These calculated values have been blurred a little, so none is exact.

The predicted ΔSBH for electrons for As for Si in plane 2 (site 2, with 1 Ti and 4 Si as neighbours) at a contact of amorphous Ti0.50Si0.50 on Si, sample 7, using approximate HSE06 (VASP, unrelaxed, k points: 2), is -0.3 eV.
For the segregation energy with respect to a bulk site of Ga_Si at the a-Ti0.50(Si,Ge)0.50/Si0.5Ge0.5 interface (wide sample 6, layer 2, site 3, nearest neighbors: 2 Ge, 2 Si), approximate r²SCAN (Ansatz, on VASP's structure) yields -0.41 eV.
For a system consisting of the Si0.5Ge0.5/Si(110) heterostructure with an interfacial Ge or Si atom replaced by Zn (1.19×10¹⁴ atoms/cm²) (remark: the alloy is an ordered stand-in), the approximate r2SCAN ΔE vs. main interface site (Si site, Si interior) is 0.44 eV.
When interstitial F at the In0.5Al0.5As/In0.5Ga0.5As(001) interface (1.44×10¹⁴ atoms/cm²) is treated with approximate r2SCAN, the impurity segregation energy (interface minus bulk In0.5Al0.5As) is about -0.02 eV.
